## CdZnGe2P4 (No. 82), substitutional C on the P site
an ML model of the study of a defect (r²SCAN, against HSE06's band edges) results
remark: further charges may be stable
E_f(defect) at EF = (EV + EC)/2 for the most favorable chemical potentials: 2.1 eV